Surrogate-model predictions

orthorhombic Si2N2O, nearest-neighbour pair of the Na_Si substitutional defect and a single La atom replacing Si / surrogate HSE06 (remark: shallow levels aren't counted) / ε(+1/0) referenced to the valence band edge: 0.79 eV
α-Al2O3, nearest-neighbor pair of P substituting for Al and Be replacing an Al atom / ML-estimated HSE06 (remark: shallow levels aren't counted) / position of the -1/-3 level above the VBM: 6.5 eV
SiC, Mn_Si with a neighbouring V_Si, q = -2, 4H / ML-predicted r2SCAN / diffusion barrier: 3.38 eV
monoclinic ZrO2 in P21/c, nearest-neighbor pair of substitutional Na on the Zr sublattice and Ga on the Zr site / surrogate HSE06 / binding energy (positive if they attract) (Ga_Zr(-1) + Na_Zr(-3) → Ga_Zr–Na_Zr(-4)): -0.18 eV
monoclinic HfO2, V_O-Cu_i complex / ML-predicted HSE06 (remark: shallow levels aren't counted) / transition level above valence band (+4/+3): 1.53 eV
bixbyite Y2O3, interstitial S atoms [-2] / ML-r2SCAN / kinetic barrier to long-range diffusion: 1.73 eV
diamond (C), nearest-neighbour pair of a single F atom replacing C and Li substituting for C / ML-predicted HSE06 / neutral-state association energy: 7.14 eV
wurtzite GaN in P63mc, Cu on Ga's site next to Zn on Ga's site / ML-estimated HSE06 / binding energy associated with Cu_Ga(-1) + Zn_Ga(-1) → Cu_Ga–Zn_Ga(-2): -0.26 eV
beta-Ga2O3, In at a site normally held by Ga and Mo substituting for Ga side by side / surrogate HSE06 / binding energy for E_F pinned at the conduction band's bottom: 0 eV
silicon, V_Si-Fe_i pair / ML-estimated HSE06 (remark: shallow levels aren't counted) / depth of the +1/0 level below the CBM: 1.02 eV
ZnTe in F-43m, C_int in charge state 0, zinc-blende / surrogate r2SCAN / rate-limiting migration barrier: 0.63 eV
cubic BN, Si_B-Ta_B pair / ML-HSE06 (remark: shallow levels aren't counted) / E(-1/-2) − E_VBM: 5.78 eV
bixbyite In2O3, first-neighbour pair formed by substitutional Se on the O site and Sn on the In sublattice / ML-predicted HSE06 / binding energy (positive if they attract) (Se_O(+6) + Sn_In(+1) → Se_O–Sn_In(+7)): -1.91 eV
SiO2 in P3221, interstitial F atom, q = +1, α-quartz / surrogate r2SCAN / migration barrier: 1.12 eV
zircon-type ZrSiO4, K occupying one Si site immediately neighbouring substitutional Sb on the Si site / surrogate HSE06 (remark: shallow levels aren't counted) / transition level above valence band (-1/-2): 2.59 eV
wurtzite AlN, lithium interstitial next to a lithium atom at an interstitial site / surrogate HSE06 / binding energy (positive if they attract) (Fermi level at the valence band's top): -0.38 eV
HfZrO4 in Pc, Al_Zr-Si_Zr pair, an ordered alloy / ML-estimated HSE06 / binding energy with pair and constituents neutral: 0.71 eV
wurtzite ZnO, complex of a single Cr interstitial and a single Mg atom replacing Zn at nearest-neighbour separation / surrogate HSE06 / neutral-state association energy: 0 eV
InGaZnO4 in P2/m, Al_Ga-Li_In pair, an ordered alloy / estimated HSE06 (remark: shallow levels aren't counted) / 0/-1 charge-state transition energy above the VBM: 0.72 eV
bixbyite Sc2O3, interstitial Mn atom with charge +3 / ML-estimated HSE06 / migration barrier: 1.29 eV
ZnS in F-43m, diffusing Co interstitials with charge 0, zinc-blende / estimated r2SCAN / migration barrier: 0.41 eV
germanium, Sb_Ge substitutional defect paired with C occupying one Ge site at nearest-neighbour distance / ML-HSE06 (remark: shallow levels aren't counted) / energy of the 0/-1 transition above the valence band top: 0.67 eV